compound; symmetry; theory; remark; result
a-GeSbSe (atomic ratio Ge:Sb:Se = 11:31:58); -; ML-r2SCAN+rVV10; a learned potential made the glass; density 4.95 g/cm³
PdHf₇O₁₆; P1, No. 1; ML-r2SCAN; -; mean lattice thermal conductivity with one isotope of each element at 300 K by the Boltzmann equation in r2SCAN 6.2 W/(m K)